Machine-learning estimates, not calculations

Within surrogate r2SCAN+rVV10, Au(001) in contact with LiYF4(101) (remark: this method failed a lab check: a work of adhesion's change between two substrates) is found to have a work of separation of 0.41 J/m².
Within surrogate r2SCAN+rVV10, P63/mmc Ru(0001) on P42/mnm MoO2(001) is found to have a work of separation of 2.42 J/m².